All results below come from a machine-learned surrogate that estimates what the named method would give; none is a calculation or measurement. Some random noise has been added.

What does ML-predicted HSE06 give for the neutral-pair binding energy (positive when the pair is more stable than its separate neutral parts) of the nearest-neighbour pair of Al on the Sn sublattice and Si substituting for O in SnO? about 0.0 eV.
As for a single Ta interstitial directly beside a single Pt atom replacing Si in Si2N2O (Cmc21), the binding energy (cost of moving the two defects far apart, all species neutral) with ML-predicted HSE06 comes out at about 9.0 eV.
Method: ML-predicted HSE06; property: defect-defect binding energy; structure: a complex of N occupying one O site and Ru occupying one Ti site at nearest-neighbour separation in TiO2 (P42/mnm) (remark: all defects neutral); value: about 1.5 eV.
The ML-predicted HSE06 result for the binding energy (neutral pair relative to its separate neutral parts, positive if bound) of the nearest-neighbour pair of the V_O defect and interstitial Pt in In2O3 is 2.8 eV.
Question: For the first-neighbour pair formed by an extra Al atom between lattice sites and a single Mo interstitial in zinc-blende GaSb, what is the pair binding energy (energy of the isolated neutral defects minus that of the neutral pair) in ML-predicted HSE06? Answer: 1.16 eV.
When a complex of the Re-on-Cu substitution and Ca substituting for Cu at nearest-neighbour separation in cuprite Cu2O is treated with ML-predicted HSE06, the binding energy (neutral pair relative to its separate neutral parts, positive if bound) is 0.3 eV.
At the ML-predicted HSE06 level, the pair binding energy (neutral charge states, negative if unbound) for the Au interstitial in the first coordination shell of one S atom in place of a host O atom in wurtzite ZnO is 0.1 eV.
In the ML-predicted HSE06 description of monolayer MoS2 containing F on the S sublattice and a single Al adatom as nearest neighbours (remark: all defects neutral), the defect-defect binding energy is 2.9 eV.
[ML-predicted HSE06] The defect-defect binding energy for the first-neighbour pair formed by a single C vacancy and a single Bi atom replacing Si in 4H-SiC (remark: all defects neutral) is about 3.45 eV.
Evaluating the pairwise binding energy for the nearest-neighbour configuration of an interstitial H atom and Pd at a site normally held by B in bulk hexagonal BN (remark: all defects neutral) with ML-predicted HSE06 gives 3.23 eV.
ML-predicted HSE06 pair stabilization energy (energy saved by combining two neutral defects into a neutral complex) for the nearest-neighbour pair of an interstitial Mn atom and the Bi_O substitutional defect in θ-Al2O3: 2.7 eV.
Next is a single Nb interstitial and a single O interstitial side by side in rutile SnO2 (remark: all defects neutral), where ML-predicted HSE06 puts the defect-defect binding energy at 4.26 eV.
In this work, the pairwise binding energy for a single Pt interstitial and one F atom in place of a host C atom in adjacent positions in the C (Fd-3m) lattice (remark: all defects neutral) at the ML-predicted HSE06 level is 8.1 eV.
With the ML-predicted HSE06 functional, the pair binding strength (energy by which the neutral pair lies below its separate neutral constituents) for a defect pair in GaP (F-43m) with a single C atom replacing P next to Se on the P sublattice works out to 1.95 eV.
What does ML-predicted HSE06 give for the pairwise binding energy of bulk 2H-WSe2 containing a single Sc interstitial and an interstitial Au atom as nearest neighbours (remark: all defects neutral)? 0.9 eV.
For an interstitial Ag atom immediately neighbouring a vacancy left by a missing S atom in bulk 2H-WS2, the neutral-state binding energy at the ML-predicted HSE06 level of theory is 2.4 eV.
The ML-predicted HSE06 result for the pair binding strength (energy by which the neutral pair lies below its separate neutral constituents) of a complex of a single Cl interstitial and Ru at an interstitial site at nearest-neighbour separation in ZrSiO4 (I41/amd) is about 4.74 eV.
